Machine-learning estimates, not calculations

We ran ML-DFT-HSE06 on the Sn_Si–Al_Si complex in 3C-silicon carbide (remark: shallow levels aren't counted) and found that its transition level above valence band (0/-1) is 0.29 eV.